# Approximate values from a learned model for materials that may not exist (not first-principles results)

compound; space group; system; functional; remark; transition level above valence band (0/-1) [eV]
Sr2CaAl2As4; C2/m; Ti on Sr's site; ML-HSE06 hybrid DFT; further charges may be stable; 0.9
MgAl2SiN4; I-42m, #121; point defect Zn(Si); ML-HSE06 hybrid DFT; further charges may be stable; 1.4